Estimates for ideal, clean interfaces

P4/mmm NbIr(101) on P4/mmm Sr2Nb5O9(001) | ML-estimated r2SCAN+rVV10 | work of separation: 2.38 J/m²
bcc W (110) with a Co2FeAl (111) overlayer | ML-estimated r2SCAN+rVV10 | work of separation: 5.19 J/m²
V3Sn (111) with a Ga (111) overlayer | ML-estimated r2SCAN+rVV10 | work of separation: 3.58 J/m²
Fd-3m CoAl2O4(110) on R-3m Ba3V2O8(01-12) | ML-estimated r2SCAN+rVV10 | work of separation: 1.63 J/m²
rhombohedral GeTe (11-20) with a SmRh (110) overlayer | ML-estimated r2SCAN+rVV10 (remark: this method failed a lab check: work of separation) | work of separation: 1.81 J/m²
GaSb (100) with a SrGa4 (112) overlayer | ML-estimated r2SCAN+rVV10 (remark: this method failed a lab check: work of separation) | work of separation: 1.21 J/m²
La4Ti3O12 (0001) with a HfO2 (011) (Pbca) overlayer | ML-estimated r2SCAN+rVV10 | work of separation: 1.74 J/m²
GeAsSe (001) with a Nb5Ge3 (211) overlayer | ML-estimated r2SCAN+rVV10 (remark: this method failed a lab check: work of separation) | work of separation: 1.76 J/m²
ScB2 (0001) with a Cu3Sn (001) overlayer | ML-estimated r2SCAN+rVV10 | work of separation: 2.99 J/m²
RbCaF3 (100) with a FeNi3 (100) overlayer | ML-estimated r2SCAN+rVV10 (remark: this method failed a lab check: work of separation) | work of separation: 0.64 J/m²
CuPd (110)/rock salt-type MgO (001) stack | ML-estimated r2SCAN+rVV10 (remark: this method failed a lab check: a work of adhesion's change between two substrates) | work of separation: 0.98 J/m²
Fm-3m Pd(100) on Ia-3 Sc2O3(100) | ML-estimated r2SCAN+rVV10 (remark: this method failed a lab check: work of separation) | work of separation: 1.48 J/m²